{"formula": "R-3c Ni3C(01-12) on R3m Sb2TeSe2(0001)", "xc": "ML-r2SCAN+rVV10 with HSE06 band edges", "remark": "this method failed a lab check", "Schottky barrier height for electrons [eV]": -0.1}
{"formula": "cubic ZrIr₃ (111)/cubic In₂O₃ (100)", "xc": "ML-r2SCAN+rVV10 with HSE06 band edges", "remark": "this method failed a lab check", "Schottky barrier height for electrons [eV]": -0.2}
{"formula": "I4/mcm Hf2Si(101) on C2/c LaNbO4(22-1)", "xc": "ML-r2SCAN+rVV10 with HSE06 band edges", "remark": "this method failed a lab check", "Schottky barrier height for electrons [eV]": 1.0}
{"formula": "Im-3m Fe(110) on Pnnm OsAs2(010)", "xc": "ML-r2SCAN+rVV10 with HSE06 band edges", "remark": "this method failed a lab check", "Schottky barrier height for electrons [eV]": 0.1}